Machine-learning estimates, not calculations

| Crystal | Symmetry | Case | Functional | Result |
|---|---|---|---|---|
| monoclinic ZrO2 | - | Sr occupying one Zr site immediately neighbouring the Zr monovacancy | ML-predicted HSE06 | binding energy (positive if they attract) (between neutral defects) 1.67 eV |
| tetragonal SrTiO3 | - | boron atom occupying a titanium site paired with a fluorine atom at an interstitial site | ML-predicted HSE06 | binding energy, neutral complex from neutral partners 1.06 eV |
| silicon | - | Sn on Si's site next to interstitial Be | ML-HSE06 | complex binding energy for total charge 0 0.24 eV |
| CuAu-type InGaAs2 | - | nearest-neighbor pair of potassium at a gallium site and an iron atom occupying an indium site, an ordered alloy | ML-HSE06 | binding energy (positive if they attract) (Fe_In(0) + K_Ga(0) → Fe_In–K_Ga(0)) 0.47 eV |
| α-quartz SiO2 | - | Al on Si's site next to N on O's site | surrogate HSE06 | binding energy of the pair in charge state +1 1.93 eV |
| wurtzite AlN | - | Fe on Al's site next to interstitial Cr | ML-predicted HSE06 | equilibrium binding energy at the valence band's top -0.13 eV |
| 2H-WSe2 | P63/mmc | nearest-neighbor pair of Mo replacing a W atom and La replacing a W atom | ML-estimated HSE06 | charge-neutral pair binding energy 0.04 eV |
| rutile TiO2 | P42/mnm | vacant O site beside substitutional Mo on the Ti sublattice | ML-estimated HSE06 | fixed-charge binding energy for Mo_Ti(0) + v_O(+2) → Mo_Ti–v_O(+2) 0.22 eV |
| hexagonal GaN | - | one Cd atom in place of a host Ga atom paired with a single Cr interstitial at nearest-neighbour distance | ML-estimated HSE06 | pair binding energy for a Fermi level at the conduction band's bottom 0.51 eV |
| β-Si3N4 | - | In on Si's site next to Zr on Si's site | estimated HSE06 | binding energy (positive if they attract) (In_Si(-1) + Zr_Si(0) → In_Si–Zr_Si(-1)) -0.08 eV |
| periclase (MgO) | - | complex of F at an interstitial site and the Mg vacancy at nearest-neighbour separation | estimated HSE06 | binding energy when E_F lies at mid-gap -0.46 eV |
| monoclinic HfO2 | - | Li substituting for Hf next to a Cu atom at an interstitial site | ML-HSE06 | neutral complex dissociation energy 7.24 eV |
| zinc-blende SiGe | - | Ga on the Ge sublattice directly beside the H_i defect, an ordered alloy | estimated HSE06 | binding energy of the complex formed via Ga_Ge(-1) + H_i(-1) → Ga_Ge–H_i(-2) -0.33 eV |
| 4H-SiC | P63mc | N at a C site paired with a Ti atom occupying a C site | ML-predicted HSE06 | pair binding energy at total charge +1 0.32 eV |
| sinoite (Si2N2O) | - | N_O substitutional defect paired with the Cr_i defect at nearest-neighbour distance | ML-estimated HSE06 | neutral complex dissociation energy 3.22 eV |
| zinc-blende ZnTe | - | nearest-neighbor pair of niobium on the zinc site and substitutional sodium on the zinc sublattice | surrogate HSE06 | binding energy (attraction positive) for Na_Zn(-1) + Nb_Zn(0) → Na_Zn–Nb_Zn(-1) 0.08 eV |